Surrogate-model predictions (not calculations)

ML-r2SCAN+rVV10 run on InAsTeSe2 [R3m], at 300 K finished: lattice thermal conductivity without isotope scattering = 1.28 W/mK